Formula	Functional	Remark	Ideal work of separation [J/m²]
Cd(0001)/MoB2(10−14) interface	ML-r2SCAN+rVV10	this method failed a lab check	1.77
Mo(110) on SnO2-ended BaSnO3(001) (cubic perovskite structure)	ML-r2SCAN+rVV10	this method failed a lab check	2.76
Bi(0001)/Sr-terminated SrHfO3(101) interface	ML-r2SCAN+rVV10	this method failed a lab check	0.38
Ga(010)/Ta2C(01−11) interface	ML-r2SCAN+rVV10	this method failed a lab check	2.70